ML estimates:

We ran ML-r²SCAN on a neutral missing Pb atom (v_Pb) in cesium lead silicide (Cs₂PbSi) (space group No. 120) (Pb-rich conditions) and found that its E_f is 1.59 eV.
When KNa₅AuCl₃O₈ (space group No. 14) is calculated with ML-r²SCAN, the mh is 9.4 m_0.
We ran ML-r²SCAN+rVV10 on Pt(111) on NiGe(011) (MnP structure) (remark: this method failed a lab check) and found that its W_sep is 3.16 J m⁻².
We ran ML-r²SCAN and HSE06 on rubidium silver fluoride (Rb₂AgF₅) (space group No. 123) and found that its static dielectric constant κ is 6.29.
We ran ML-r²SCAN on amorphous Al₀.₇₉Zr₀.₂₁O₀.₉₂₃N₀.₄₅₅ (remark: a learned potential made the glass) and found that its low-frequency dielectric constant is 12.7.
We ran ML-r²SCAN with HSE06 band edges on TiH₂ in contact with Si(110), with segregated Te (remark: this method failed a lab check) and found that its Schottky barrier to the conduction band is 0.15 eV.
When Al on Si's site in BaZn2Si2O7 (space group Cmcm) (in the growth that favours it most) is calculated with ML-r²SCAN with HSE06 band edges (remark: further charges may be stable), the formation energy (EF = Eg/2) is 1.00 eV.
We ran ML-r²SCAN on a (010) slab of LiTl₄In₃Pb₈S₁₆ (space group No. 2) and found that its ionisation energy is 4.74 eV.
When barium yttrium tantalate (space group No. 15) is calculated with ML-r²SCAN, the conduction-band effective mass is 0.73 m_0.
We ran ML-r²SCAN on a (20-1) slab of lithium indium tungstate (space group No. 15) and found that its ionisation energy is 8.05 eV.
We ran ML-r²SCAN on a (10-11) slab of strontium magnesium tin oxide (SrMgSn₂O₆) (space group No. 148) and found that its E_surf is 1.16 J m⁻².
We ran ML-RPBE on the (01-12) surface of PtB (space group R-3m) and found that its ΔE_ads(NH₂) at the RPBE level is -0.62 eV.